These calculated values have been blurred a little, so none is exact.

For Sb for Si in plane 1 (site 1, with 4 Si as neighbours) at a contact of amorphous Ni0.50Si0.50 on Si, sample 3, approximate r2SCAN (Ansatz, on VASP's structure, spin orbit: False) gives the E<sub>seg</sub> (bulk → site) as about -1.1 eV.
Entry for sample 9 of Si<sub>0.5</sub>Ge<sub>0.5</sub> contacted by amorphous Ti<sub>0.50</sub>(Si,Ge)0.50 with the Si atom at site 1 of plane 2 (adjacent to 2 Ge and 2 Si) replaced by Ga: approximate r2SCAN (VASP, relaxed) E<sub>seg</sub> (bulk → site) = about -0.66 eV.
In the case of Si-site Sb at the junction of amorphous Ti<sub>0.62</sub>Si<sub>0.38</sub> with Si (sample no. 2, layer 1, site no. 3, local environment: 4 Ti, 3 Si), the E<sub>seg</sub> (bulk → site) from approximate r2SCAN (VASP, relaxed, force limit: 0.01, spin orbit: False) is about -0.68 eV.
When P for Si in plane 3 (site 1, with 4 Si as neighbours) at a contact of amorphous Co0.50Si0.50 on Si, sample 3 is treated with approximate r2SCAN (VASP, relaxed, k points: 4), the E<sub>seg</sub> (bulk → site) is -0.79 eV.
Going by approximate r2SCAN (VASP, relaxed), the E<sub>seg</sub> (bulk → site) for the aluminum dopant replacing silicon at film site 12, next to 8 Ti and 1 Si atoms, in sample 1 of an amorphous Ti<sub>0.62</sub>Si<sub>0.38</sub> contact to silicon should be about 0.20 eV.
For P for Si in plane 2 (site 2, with 1 Ti and 4 Si as neighbours) at a contact of amorphous Ti0.50Si0.50 on Si, sample 7, the E<sub>seg</sub> (bulk → site) at the approximate r2SCAN (Ansatz, unrelaxed, k points: 4) level of theory is about -0.44 eV.
Q: What is the approximate r2SCAN (VASP, relaxed) E<sub>seg</sub> (bulk → site) for Si-site B at the junction of amorphous Ti<sub>0.33</sub>Si<sub>0.67</sub> with Si (sample no. 3, layer 1, site no. 2, local environment: 1 Ti, 4 Si)? A: about -0.39 eV.
We report the approximate HSE06 with spin–orbit coupling E<sub>seg</sub> (bulk → site) for Ga substituting for Si in the film (site 10, 5 Ti and 3 Si neighbors) of the amorphous Ti<sub>0.50</sub>Si<sub>0.50</sub>/Si contact (wide sample 6) as about -1.35 eV.
For a system consisting of sample 2 of Si<sub>0.5</sub>Ge<sub>0.5</sub> contacted by amorphous Ti<sub>0.33</sub>(Si,Ge)0.67 with the Si atom at site 1 of plane 5 (adjacent to 2 Ge and 2 Si) replaced by P, the approximate HSE06 with spin–orbit coupling E<sub>seg</sub> (bulk → site) is about -0.49 eV.
The approximate r2SCAN (VASP, unrelaxed, cells: 2) result for the E<sub>seg</sub> (bulk → site) of the As-on-Ge defect in atomic layer 4 (site 6, next to 2 Ge and 2 Si atoms) of the Si<sub>0.5</sub>Ge<sub>0.5</sub>/amorphous Ti<sub>0.50</sub>(Si,Ge)0.50 junction, wide sample 6 is -0.76 eV.
Q: What is the approximate r2SCAN (Ansatz, unrelaxed) E<sub>seg</sub> (bulk → site) for In for Si in plane 1 (site 2, with 1 Ti, 1 Ge and 3 Si as neighbours) at a contact of amorphous Ti0.50(Si,Ge)0.50 on Si0.5Ge0.5, wide sample 9? A: -0.59 eV.
At the approximate HSE06 with spin–orbit coupling level, the E<sub>seg</sub> (bulk → site) for Si-site P at the junction of amorphous Pt<sub>0.50</sub>Si<sub>0.50</sub> with Si (sample no. 2, layer 1, site no. 3, local environment: 2 Pt, 2 Si) is about -1.07 eV.
Evaluating the E<sub>seg</sub> (bulk → site) for sample 3 of Si<sub>0.5</sub>Ge<sub>0.5</sub> contacted by amorphous Ti<sub>0.50</sub>(Si,Ge)0.50 with the Si atom at site 1 of plane 3 (adjacent to 2 Ge and 2 Si) replaced by Ga with approximate r2SCAN (VASP, relaxed) gives -0.42 eV.
